Surrogate-model predictions (not calculations):

Q: What does ML-r2SCAN+rVV10 with HSE06 band edges give for P42/mbc PdSe(100) on Fm-3m Na2Te(110)?
A: The CBO (PdSe relative to Na2Te) is -1.35 eV.

Task: estimate the ML-r2SCAN+rVV10 with HSE06 band edges result for Pnma LaRhO3(001) on Cmc21 Sr2Nb2O7(010).
Answer: CBO (LaRhO3 relative to Sr2Nb2O7) 0.31 eV

Task: estimate the ML-r2SCAN+rVV10 with HSE06 band edges result for RuS2 (100) [Pa-3] with a CaIn2P2 (10-12) [P6_3/mmc] overlayer.
Answer: CBO (CaIn2P2 relative to RuS2) 0.90 eV

Task: estimate the ML-r2SCAN+rVV10 with HSE06 band edges result for R-3 CaSnO3(10-14) on R-3m SrCS2(01-12).
Answer: CBO (CaSnO3 relative to SrCS2) -0.43 eV

Q: What does ML-r2SCAN+rVV10 with HSE06 band edges give for BaNiO3 (11-20) [P6_3/mmc] with a RbBr (100) [Fm-3m] overlayer?
A: The CBO (RbBr relative to BaNiO3) is 2.36 eV.

Task: estimate the ML-r2SCAN+rVV10 with HSE06 band edges result for LaCuO2 (01-12) [R-3m] with a SrS (100) [Fm-3m] overlayer.
Answer: CBO (SrS relative to LaCuO2) -0.05 eV

Q: What does ML-r2SCAN+rVV10 with HSE06 band edges give for Pmc21 AlGaN2(100) [wurtzite (11-20)] on P42/mnm SnO2(100)?
A: The CBO (AlGaN2 relative to SnO2) is 2.76 eV.

Task: estimate the ML-r2SCAN+rVV10 with HSE06 band edges result for Si (111) [Fd-3m] with a BeF2 (10-10) [P3_121] overlayer, fit 2.
Answer: CBO (BeF2 relative to Si) 3.15 eV

Q: What does ML-r2SCAN+rVV10 with HSE06 band edges give for As2Te3 (100) [C2/m] with a LaOF (100) [P4/nmm] overlayer?
A: The CBO (LaOF relative to As2Te3) is 4.25 eV.

Q: What does ML-r2SCAN+rVV10 with HSE06 band edges give for P-4m2 Si3Ge(112) [diamond structure (110)] on Fd-3m Si(110), fit 3?
A: The CBO (Si3Ge relative to Si) is -0.04 eV.

Q: What does ML-r2SCAN+rVV10 with HSE06 band edges give for ZnV2O6 (001) [C2/m] with a Na2S (110) [Fm-3m] overlayer?
A: The CBO (Na2S relative to ZnV2O6) is 1.22 eV.

Q: What does ML-r2SCAN+rVV10 with HSE06 band edges give for AlP (110) [F-43m] with a HfO2 (001) [P4_2/nmc] overlayer?
A: The CBO (HfO2 relative to AlP) is 0.74 eV.

Q: What does ML-r2SCAN+rVV10 with HSE06 band edges give for HfO2 (110) [Fm-3m] with a HfS2 (0001) [P-3m1] overlayer?
A: The CBO (HfS2 relative to HfO2) is -4.02 eV.

Q: What does ML-r2SCAN+rVV10 with HSE06 band edges give for SrZn2P2 (10-11) [P-3m1] with a Nd2O2S (01-11) [P-3m1] overlayer (remark: 4f levels left out)?
A: The CBO (Nd2O2S relative to SrZn2P2) is 0.27 eV.

Q: What does ML-r2SCAN+rVV10 with HSE06 band edges give for CaAgP (10-10) [P-62m] with a Cu2CdSnTe4 (101) [I-42m] overlayer?
A: The CBO (Cu2CdSnTe4 relative to CaAgP) is -0.20 eV.

Task: estimate the ML-r2SCAN+rVV10 with HSE06 band edges result for MgWO4 (010) [P2/c] with a TmNiSb (110) [F-43m] overlayer (remark: 4f levels left out).
Answer: CBO (TmNiSb relative to MgWO4) -0.08 eV

Task: estimate the ML-r2SCAN+rVV10 with HSE06 band edges result for ZnGa2O4 (110) [Fd-3m] with a Ga2O3 (0001) [R-3c] overlayer.
Answer: CBO (Ga2O3 relative to ZnGa2O4) 0.46 eV

Task: estimate the ML-r2SCAN+rVV10 with HSE06 band edges result for Ta3N5 (110) [Cmcm] with a MgO2H2 (0001) [P-3m1] overlayer.
Answer: CBO (MgO2H2 relative to Ta3N5) 2.06 eV

Task: estimate the ML-r2SCAN+rVV10 with HSE06 band edges result for BaCu2O2 (001) [I4_1/amd] with an YInO3 (11-20) [P6_3cm] overlayer.
Answer: CBO (YInO3 relative to BaCu2O2) -0.73 eV

Q: What does ML-r2SCAN+rVV10 with HSE06 band edges give for CuGaSe2 (101) [I-42d] with a MgCl2 (0001) [P-3m1] overlayer, fit 2?
A: The CBO (MgCl2 relative to CuGaSe2) is 2.27 eV.

Q: What does ML-r2SCAN+rVV10 with HSE06 band edges give for Si (100) [Fd-3m] with a B6As (10-11) [R-3m] overlayer?
A: The CBO (B6As relative to Si) is 0.83 eV.

Task: estimate the ML-r2SCAN+rVV10 with HSE06 band edges result for Pm-3m CsBr(110) on R-3m NaScO2(0001).
Answer: CBO (CsBr relative to NaScO2) -1.06 eV

Task: estimate the ML-r2SCAN+rVV10 with HSE06 band edges result for KLaS2 (0001) [R-3m] with a LaTaO4 (001) [P2_1/c] overlayer.
Answer: CBO (LaTaO4 relative to KLaS2) -0.72 eV

Task: estimate the ML-r2SCAN+rVV10 with HSE06 band edges result for Fm-3m NaCl(100) on Immm K2PtS2(001).
Answer: CBO (NaCl relative to K2PtS2) 0.29 eV